Estimates, from a fitted model

# ML-estimated bandgap [electronvolts]; ML-estimated formation enthalpy [eV/atom]
Zn0.2AsBe0.8, 1.10 -0.25
Sb2GeO, 0.71 -0.59
KGdSe2 (R-3m), 3.10 -2.0
Rb2Cr1.96Sc0.04O7, 2.31 -2.0
Zn0.15Mg0.85Ga2O4, 5.27 -2.5
Ga0.0156Ge0.969Mo0.005Au0.0104O2, 4.47 -1.9
SrV1.94Cr0.06O5, 1.45 -2.8
Sr2YSbO6, 4.14 -3.0
ReSnO (P21/c), 0.74 -0.80
Si(SO3)2, 6.77 -1.8
Ge0.1Pb0.9Se0.92S0.08, 0.29 -0.47
Ba0.1Sr0.9NbNO2, 2.00 -2.5
V2HCl3O13, 3.09 -0.69
NbRe0.21Hf0.79S4, 0.79 -1.3
Bi4Ge0.5Si2.5O12, 4.29 -2.1
NaH0.4F0.6, 6.42 -1.9
NaSb(PSe3)2, 1.89 -0.39
CdSe0.97S0.03, 1.74 -0.73
Ba9Nd6EuCu2As14, 0.61 -1.4
Zn0.55S0.82Ga0.45P0.18, 2.56 -0.9
SrSc2Gd2O7 (P42/mnm), 5.54 -3.8
K3TbV2O8, 3.56 -2.7
TeMo3Se7Cl6, 1.44 -0.60
In0.4Sb1.6Se0.15, 0.50 -0.10